Estimates, from a fitted model

# ML-estimated bandgap [eV]; ML-estimated microhardness [gigapascals]; ML-estimated Debye temperature [kelvin]; ML-estimated heat conductivity [W/m·K]
Sc$_{0.95}$Er$_{0.05}$VO$_4$ = 3.51 7.7 500 6.0
Sn$_{0.79}$Ge$_{0.21}$Se = 0.90 0.92 190 0.85
Pb$_{0.996}$S$_{0.966}$Br$_{0.0038}$I$_{0.0342}$ = 0.63 0.59 190 1.32
Cs$_2$F$_6$LiOP = 8.13 1.41 210 0.58
LaNaO$_2$ = 5.24 4.22 380 3.30
Ga$_{1.39}$As$_{0.61}$Te$_{0.15}$ = 0.81 3.95 260 7.5
GaO$_6$SY (P312) = 6.25 7.4 530 4.60
Br$_2$CGd$_2$ = 0.46 2.68 210 2.82